{"compound": "amorphous Ba33Ni31Si21Ca15 oxide", "method": "ML-DFT-r2SCAN", "remark": "a learned potential made the glass", "static dielectric constant ε0": 12.1}
{"compound": "amorphous Mg58Zn42 oxide", "method": "ML-DFT-r2SCAN", "remark": "a learned potential made the glass", "static dielectric constant ε0": 10.7}
{"compound": "non-crystalline La25Ti8.6Zr2.2Ta1.5O62.8", "method": "ML-DFT-r2SCAN", "remark": "a learned potential made the glass", "static dielectric constant ε0": 24.8}
{"compound": "non-crystalline La18Hf12.9Ba8.2O60.9", "method": "ML-DFT-r2SCAN", "remark": "a learned potential made the glass", "static dielectric constant ε0": 20.4}